Estimates for ideal, clean interfaces

crystal & method & work of separation [J/m²] \\
\hline
body-centered cubic Na(100)/hexagonal Ti$_{2}$GaC(0001) junction & ML-estimated r2SCAN+rVV10 & 1.27 \\